Machine-learning estimates, not calculations

When the cubic YMg(100)/tetragonal BaHI(001) interface is calculated with ML-estimated r2SCAN+rVV10 (remark: this method failed a lab check: work of separation), the work of separation is 0.5 J/m². When the cubic Li3Sb(100)/rock-salt LiF(100) interface is calculated with ML-estimated r2SCAN+rVV10, the work of separation is 0.53 J/m². We ran ML-estimated r2SCAN+rVV10 on the loellingite FeAs2(101)/monoclinic Ga2O3(100) interface and found that its work of separation is 0.76 J/m². When Pb(001) on top of ilmenite-structured MgTiO3(10−14) is calculated with ML-estimated r2SCAN+rVV10 (remark: this method failed a lab check: a work of adhesion's change between two substrates), the work of separation is 0.41 J/m². We ran ML-estimated r2SCAN+rVV10 on the orthorhombic IrGe(011)/cubic TiN(100) interface and found that its work of separation is 1.63 J/m². When TiAl(101) on top of B-terminated aluminium diboride-structured ScB2(0001) is calculated with ML-estimated r2SCAN+rVV10 (remark: this method has passed no lab check, and failed one on pairs that react), the work of separation is 5.6 J/m². We ran ML-estimated r2SCAN+rVV10 on Pm-3m BaNbO3(110) on Fddd Sc2S3(001) (remark: this method failed a lab check: work of separation) and found that its work of separation is 1.25 J/m². When the hexagonal Ni3N(0001)/monoclinic PbTi3O7(001) interface is calculated with ML-estimated r2SCAN+rVV10 (remark: this method failed a lab check: work of separation), the work of separation is 1.67 J/m². When the antifluorite Ir2P(110)/cubic FeSi(110) interface is calculated with ML-estimated r2SCAN+rVV10 (remark: this method failed a lab check: work of separation), the work of separation is 3.53 J/m². When the fcc Pd(100)/tetragonal LiOH(001) interface is calculated with ML-estimated r2SCAN+rVV10 (remark: this method failed a lab check: work of separation), the work of separation is 0.54 J/m². We ran ML-estimated r2SCAN+rVV10 on the delafossite PtCoO2(11-20)/cubic AlSb(100) interface (remark: this method failed a lab check: work of separation) and found that its work of separation is 1.91 J/m². When the orthorhombic V2B3(111)/rhombohedral SrSn2As2(0001) interface is calculated with ML-estimated r2SCAN+rVV10, the work of separation is 1.11 J/m².